Machine-learning estimates, not calculations

compound & theory & remark & ideal work of separation [J/m^2] \\
\hline
monoclinic TaSb$_{2}$(20$\bar{1}$)/fcc Cu(111) stack & ML-r2SCAN+rVV10 & - & 2.09 \\
Fm-3m Pt(111) on P63/mmc Ho(10-11) & ML-r2SCAN+rVV10 & - & 5 \\
orthorhombic Pd$_{7}$Se$_{4}$(010)/tetragonal Sr$_{4}$As$_{2}$O(001) stack & ML-r2SCAN+rVV10 & this method failed a lab check: work of separation & 1.82 \\
hexagonal Pr(0001)/hcp Tl(0001) stack & ML-r2SCAN+rVV10 & - & 1.72 \\
orthorhombic YSi(010)/cubic RuSi(110) stack & ML-r2SCAN+rVV10 & this method failed a lab check: work of separation & 2.77 \\
F-43m SiGe(110) on I-42d CuAlSe2(103) & ML-r2SCAN+rVV10 & - & 1.43 \\
orthorhombic YSi(010)/monoclinic As$_{2}$Te$_{3}$(001) stack & ML-r2SCAN+rVV10 & this method failed a lab check: work of separation & 1.92 \\
hexagonal WC(10$\bar{1}$0)/cubic LaPd$_{3}$(110) stack & ML-r2SCAN+rVV10 & - & 3.42 \\
trigonal PtSe$_{2}$(0001)/tetragonal MgF$_{2}$(110) stack & ML-r2SCAN+rVV10 & this method failed a lab check: work of separation & 0.25 \\
ZnTiO$_{3}$(0001) (ilmenite structure)/Ca(001) interface & ML-r2SCAN+rVV10 & this method failed a lab check: a work of adhesion's change between two substrates & 2.13 \\
R-3m PdCoO2(0001) on Ibam V6Si5(010) & ML-r2SCAN+rVV10 & - & 5.44 \\
cubic PrB$_{6}$(111)/hexagonal Tc(0001) stack & ML-r2SCAN+rVV10 & - & 3.14 \\
P6222 CrSi2(10-10) on Imma Zn2SnO4(100) [spinel (110)] & ML-r2SCAN+rVV10 & - & 2.59 \\
R-3c Ti2O3(01-12) on P-4m2 InGaP2(100) [zincblende (110)] & ML-r2SCAN+rVV10 & this method failed a lab check: work of separation & 0.77 \\
tetragonal CuMnAs(100)/trigonal Li$_{2}$CeP$_{2}$(10$\bar{1}$1) stack & ML-r2SCAN+rVV10 & this method failed a lab check: work of separation & 1.15 \\
orthorhombic YGe(010)/rhombohedral NaInS$_{2}$(10$\bar{1}$4) stack & ML-r2SCAN+rVV10 & this method failed a lab check: work of separation & 1.34 \\